Task: estimate the ML-RPBE result for Ba6Mg19In4 (210) (F-43m).
Answer: NH2 adsorption energy (RPBE) -0.94 eV

Q: What does ML-RPBE give for Y3GaN (102) (I-42d)?
A: The E_ads(N) from RPBE is -2.14 eV.

Task: estimate the ML-RPBE result for AcTiGa3 (112) (I4mm).
Answer: E_ads(H) from RPBE -0.45 eV

Task: estimate the ML-r2SCAN meta-GGA result for NaInTe (201) (Cmcm).
Answer: r²SCAN adsorption energy of H 0.51 eV

Task: estimate the ML-r2SCAN meta-GGA result for Cu3BiSe4 (201) (C2/m).
Answer: r²SCAN adsorption energy of C 4.11 eV

Q: What does ML-r2SCAN meta-GGA give for the (001) surface of YVSiIr3 (P4/nmm)?
A: The r²SCAN adsorption energy of N is -0.78 eV.

Q: What does ML-r2SCAN meta-GGA give for the (100) surface of NiCu2Zn (P4/mmm)?
A: The r²SCAN adsorption energy of H is -0.55 eV.

Task: estimate the ML-RPBE result for the (10-11) surface of Ni2AlSn4 (R-3m).
Answer: E_ads(C) from RPBE 3.73 eV

Task: estimate the ML-RPBE result for La2BiS (10-14) (R-3m).
Answer: E_ads(H) from RPBE 0.10 eV

Task: estimate the ML-RPBE result for SrRuP (10-11) (P-6m2).
Answer: CH3 adsorption energy (RPBE) 0.50 eV

Task: estimate the ML-r2SCAN meta-GGA result for FeAs3O6 (100) (Cmc21).
Answer: r²SCAN adsorption energy of F 0.79 eV

Q: What does an ML model of the study of adsorption in HSE06+D4 (starting from r²SCAN's structures) give for PrW4Si2 (110) (Cmmm)?
A: The adsorption energy of hydrogen from HSE06 with the D4 dispersion correction is -1.07 eV.